In place of calculations or measurements, all entries below give a machine-learned model's estimate of what the named method would yield. Some random noise has been added.

Note on As_Si–Ba_Ge in zincblende SiGe (F-43m, No. 216, an ordered alloy): binding energy (positive if they attract) (between neutral defects) with ML-predicted HSE06 is 2.1 eV.
The ML-predicted HSE06 data give the E_bind (neutral defects, positive means attraction) for Au on Ge's site next to Mn on Ge's site in zinc-blende SiGe (F-43m, an ordered alloy) as 0.29 eV.
Entry for a layer of La(111) on a substrate of rock salt-type TiN(001) with 7.3e14 atoms/cm² of N sandwiched between them (remark: this method has passed no lab check, and failed one on pairs that react): ML-predicted r2SCAN+rVV10 work of separation after relaxation = 0.9 J/m².
This section concerns the Ag(111)/scheelite-type CaMoO4(112) boundary decorated with 3.0e14 atoms/cm² of O (remark: this method failed a lab check: a work of adhesion's change between two substrates), whose work of separation (relaxed separated slabs minus the joined interface, per unit area, with the impurity on its preferred side) in ML-predicted r2SCAN+rVV10 is 0.8 J/m².
As for N occupying one Si site at the SiGe(110) face beneath a layer of Na (remark: an idealized interface), the segregation energy (energy change on moving the dopant from inside the semiconductor to its most stable interface site) with ML-predicted r2SCAN comes out at -2.1 eV.
Here the E_bind (positive means attraction) for neutral pair from neutral constituents for a bismuth dopant on a tungsten site complexed with a copper interstitial (Bi_{W}–Cu_{i}) in tungstenite (tungsten(IV) sulfide) (No. 194) is given by ML-predicted HSE06 as 1.4 eV.
Note on a cluster of three As substituted next to a vacancy in Ge after capturing an extra vanadium atom between lattice sites (remark: all defects neutral): stepwise interstitial binding energy with ML-predicted HSE06 is about 2.7 eV.
Using ML-predicted r2SCAN+rVV10, we find that the work of separation for the Bi(0001)/Sc-terminated aluminium diboride-type ScB2(0001) interface after the addition of C at 7.2 atoms per nm² (remark: this method has passed no lab check, and failed one on pairs that react) is about 1.12 J/m².
For a system consisting of H on O's site next to interstitial Mn in rhombohedral LaAlO3 (R-3c), the ML-predicted HSE06 Eb (energy cost of separating the pair) for neutral defects is about 3.60 eV.
[ML-predicted HSE06] The binding energy (positive if they attract) (between neutral defects) for a Ca–Pd defect pair (Ca_{Si}–Pd_{Si}) in diamond cubic silicon (Fd-3m, #227) is 1.88 eV.
System: a vacancy of Ge next to interstitial Zn in diamond-cubic Ge (Fd-3m); functional: ML-predicted HSE06; binding energy (neutral defects, positive means attraction): 4.0 eV.
The bulk-to-interface segregation energy for interstitial Mn at an interface site in the Sn (white tin)/Si(110) stack (remark: an idealized interface), according to ML-predicted r2SCAN, is about -1.7 eV.
In the ML-predicted r2SCAN+rVV10 description of antifluorite-type Li2O(110) covered first with Cl at a dose of 3.4e14 cm^-2 and then with Pt(001) (remark: this method failed a lab check: a work of adhesion's change between two substrates), the relaxed separation work is 0.7 J/m².
Here the binding energy (positive if they attract) (between neutral defects) for a Ta–Ta defect pair (Ta_Si–Ta_i) in zinc-blende SiGe (ordered alloy) is given by ML-predicted HSE06 as 1.68 eV.
